Machine-learning estimates, not calculations

crystal	system	method	binding energy (positive if they attract) (B_Hf(-1) + W_Hf(0) → B_Hf–W_Hf(-1)) [eV]
ferroelectric orthorhombic HfO2	tungsten-boron pair (W_Hf–B_Hf)	ML-DFT-HSE06	0.3